Estimated by a model fitted to DFT

estimated r2SCAN+rVV10 gives Fm$\bar{3}$m Rb$_{2}$TeCl$_{6}$ (111)/P$\bar{3}$m1 MgCl$_{2}$ (0001) a work of separation of 0.2 J/m².
estimated r2SCAN+rVV10 predicts that C2/m Nb$_{2}$Se (001)/I$\bar{4}$2m Ag$_{2}$BaGeS$_{4}$ (001) (remark: this method failed a lab check: work of separation) has a work of separation of 0.6 J/m².
estimated r2SCAN+rVV10 predicts that Immm Nb$_{3}$B$_{4}$ (101)/Pm$\bar{3}$m YbHg (110) has a work of separation of 2.7 J/m².
estimated r2SCAN+rVV10 predicts that I222 Ag$_{2}$BaSnS$_{4}$ (010)/P6$_{3}$/mmc SrIn$_{2}$P$_{2}$ (0001) has a work of separation of 1.2 J/m².